Estimates for ideal, clean interfaces

ScRh₃ (100)/BaSb₂O₆ (10-12) was studied in ML-predicted r2SCAN+rVV10 (remark: this method failed a lab check: work of separation), where its work of separation equals 2.4 J/m². Within ML-predicted r2SCAN+rVV10, TiAl (110)/CaI₂ (0001) (remark: this method failed a lab check: work of separation) is found to have a work of separation of 0.3 J/m². CuS₂ (110)/NaCl (100) was studied in ML-predicted r2SCAN+rVV10 (remark: this method failed a lab check: work of separation), where its work of separation equals 0.2 J/m². Within ML-predicted r2SCAN+rVV10, Im-3m W(110) on Im-3m Na(111) is found to have a work of separation of 1.4 J/m². C2/c LaNbO4(010) on P-3m1 ThCu2P2(10-11) was studied in ML-predicted r2SCAN+rVV10, where its work of separation equals 1 J/m². Ti₂O (01-11)/Pt (111) was studied in ML-predicted r2SCAN+rVV10, where its work of separation equals 5 J/m². Within ML-predicted r2SCAN+rVV10, Pm-3m ZrRu(100) on R-3c AlF3(01-12) (remark: this method failed a lab check: work of separation) is found to have a work of separation of 1.3 J/m². Within ML-predicted r2SCAN+rVV10, Ag₂F (10-10)/Ag (111) is found to have a work of separation of 1.5 J/m².